Machine-learning estimates, not calculations

When CuS(0001) [P6$_3$/mmc] on a B$_{13}$C$_2$(0001) [R$\bar{3}$m] substrate is calculated with ML-r2SCAN+rVV10, the work of separation is 2.56 J m⁻². When Cd(0001) on ZnF2(110) (rutile structure) is calculated with ML-r2SCAN+rVV10 (remark: this method failed a lab check: a work of adhesion's change between two substrates), the work of separation is 0.5 J m⁻². We ran ML-r2SCAN+rVV10 on W(110) [Im$\bar{3}$m] on a TaSe$_3$(10$\bar{2}$) [P2$_1$/m] substrate and found that its work of separation is 2.25 J m⁻². When Au(111) in contact with LaGaO$_3$(120) is calculated with ML-r2SCAN+rVV10 (remark: this method failed a lab check: a work of adhesion's change between two substrates), the work of separation is 0.87 J m⁻². When SnO$_2$(110) [P4$_2$/mnm] on a Ge(111) [Fd$\bar{3}$m] substrate is calculated with ML-r2SCAN+rVV10, the work of separation is 1.75 J m⁻². When Fm-3m NiSi2(110) on I4mm BaSrTi2O6(100) [perovskite (110)] is calculated with ML-r2SCAN+rVV10 (remark: this method failed a lab check: work of separation), the work of separation is 1.83 J m⁻². We ran ML-r2SCAN+rVV10 on LiTl(110) [Pm$\bar{3}$m] on a NbGe$_2$(10$\bar{1}$0) [P6$_2$22] substrate and found that its work of separation is 1.72 J m⁻². When NdCd(111) [Pm$\bar{3}$m] on a BaCO$_3$(100) [Pnma] substrate is calculated with ML-r2SCAN+rVV10 (remark: this method failed a lab check: work of separation), the work of separation is 1.1 J m⁻². When ZrSi$_2$(001) [Cmcm] on a Rh$_2$O$_3$(010) [Pbcn] substrate is calculated with ML-r2SCAN+rVV10 (remark: this method failed a lab check: work of separation), the work of separation is 3.68 J m⁻². We ran ML-r2SCAN+rVV10 on Ti$_5$Si$_4$(101) [P4$_1$2$_1$2] on a ScAuSn(110) [F$\bar{4}$3m] substrate (remark: this method failed a lab check: work of separation) and found that its work of separation is 2.63 J m⁻². When Pm-3m ScRh3(111) on P-31m Ta2N(10-10) is calculated with ML-r2SCAN+rVV10, the work of separation is 4.45 J m⁻². We ran ML-r2SCAN+rVV10 on SrPd$_2$(111) [Fd$\bar{3}$m] on a SrZn$_2$P$_2$(0001) [P$\bar{3}$m1] substrate (remark: this method failed a lab check: work of separation) and found that its work of separation is 1.55 J m⁻². When Cmc21 MoP2(111) on Fm-3m Al(111) is calculated with ML-r2SCAN+rVV10, the work of separation is 2.08 J m⁻². When Bi(0001) in contact with BaF$_2$(110) is calculated with ML-r2SCAN+rVV10 (remark: this method failed a lab check: a work of adhesion's change between two substrates), the work of separation is 0.2 J m⁻². When Nb$_3$Au(111) [Pm$\bar{3}$n] on a CaAgAs(0001) [P$\bar{6}$2m] substrate is calculated with ML-r2SCAN+rVV10 (remark: this method failed a lab check: work of separation), the work of separation is 1.62 J m⁻². We ran ML-r2SCAN+rVV10 on LaCuO$_3$(11$\bar{2}$0) [R$\bar{3}$c] on a LiBr(110) [Fm$\bar{3}$m] substrate (remark: this method failed a lab check: work of separation) and found that its work of separation is 1.01 J m⁻². When Pm-3m TiRu(111) on Fm-3m LaMg3(110) is calculated with ML-r2SCAN+rVV10, the work of separation is 3.32 J m⁻². We ran ML-r2SCAN+rVV10 on Ca$_4$As$_2$O(001) [I4/mmm] on a TmNiSb(100) [F$\bar{4}$3m] substrate and found that its work of separation is 1.73 J m⁻². When Pm-3m PrCd(111) on Pm-3m SrTiO3(100) is calculated with ML-r2SCAN+rVV10 (remark: this method failed a lab check: work of separation), the work of separation is 2.17 J m⁻². We ran ML-r2SCAN+rVV10 on Ta$_3$B$_2$(110) [P4/mbm] on a RbErO$_2$(0001) [R$\bar{3}$m] substrate (remark: this method failed a lab check: work of separation) and found that its work of separation is 0.53 J m⁻². When Tm(0001) [P6$_3$/mmc] on a Ti$_3$O(10$\bar{1}$0) [P$\bar{3}$1c] substrate is calculated with ML-r2SCAN+rVV10, the work of separation is 2.95 J m⁻². We ran ML-r2SCAN+rVV10 on P21/c Pt5Se4(001) on Fm-3m Au(100) and found that its work of separation is 1.47 J m⁻². When P63/mmc Ti3SiC2(0001) on Pnma MgB4(001) is calculated with ML-r2SCAN+rVV10 (remark: this method failed a lab check: work of separation), the work of separation is 4.75 J m⁻². When Nb$_3$Ge(111) [Pm$\bar{3}$n] on a VTc(111) [Pm$\bar{3}$m] substrate is calculated with ML-r2SCAN+rVV10, the work of separation is 5.76 J m⁻².